Machine-learning estimates, not calculations

Calculations on the 1NN complex of Li substituting for In with the Zn-on-In substitution in bixbyite In2O3 with estimated HSE06 yield a charge-conserving binding energy for Li_In(-2) + Zn_In(-1) → Li_In–Zn_In(-3) of -0.7 eV.
With estimated HSE06, we obtain for substitutional B on the Ga sublattice next to a Li_Ga substitution in β-Ga2O3 an energy gain upon B_Ga(+1) + Li_Ga(+1) → B_Ga–Li_Ga(+2) of 0.62 eV.
With ML-estimated HSE06, we obtain for F at a N site paired with a Li interstitial in wurtzite GaN a pair binding energy at total charge +3 of -1.01 eV.
With estimated HSE06, we obtain for the 1NN complex of substitutional In on the Al site with the Ge-on-Al substitution in wurtzite AlN in P63mc a binding energy (positive if they attract) (Ge_Al(+1) + In_Al(0) → Ge_Al–In_Al(+1)) of 0 eV.
With surrogate HSE06, we obtain for substitutional In on the Ga site directly beside substitutional In on the Ga site in zinc-blende GaP a pair binding energy for a Fermi level at the conduction band's bottom of 0 eV.
Calculations on Be on Hf's site next to a vacancy of O in monoclinic HfO2 in P21/c with ML-predicted HSE06 yield a binding energy (positive if they attract) (Be_Hf(-2) + v_O(+1) → Be_Hf–v_O(-1)) of 1.27 eV.
Calculations on Ag on Si's site next to P on N's site in β-Si3N4 with surrogate HSE06 yield a binding energy (attraction positive) for Ag_Si(0) + P_N(+2) → Ag_Si–P_N(+2) of 4.93 eV.
Calculations on the Sn_Si-V_O complex in HfSiO4 in I41/amd with surrogate HSE06 yield a binding energy for Sn_Si(0) + v_O(+2) → Sn_Si–v_O(+2) of 0.97 eV.
Calculations on Li on Zn's site next to Zr on Zn's site in zinc-blende ZnS in F-43m with ML-HSE06 yield a charge-neutral pair binding energy of 2.82 eV.
With surrogate HSE06, we obtain for the Re_C-Ti_Si complex in 4H-SiC a binding energy of the +3 complex of 0.85 eV.
Calculations on C occupying one O site next to Ge at a site normally held by Y in C-type Y2O3 with ML-predicted HSE06 yield a pair binding energy (C_O(0) + Ge_Y(+1) → C_O–Ge_Y(+1)) of 2.68 eV.
With surrogate HSE06, we obtain for Mo at a site normally held by Sr adjacent to Si at a site normally held by Ti in antiferrodistortive SrTiO3 a binding energy associated with Mo_Sr(+4) + Si_Ti(0) → Mo_Sr–Si_Ti(+4) of 0.24 eV.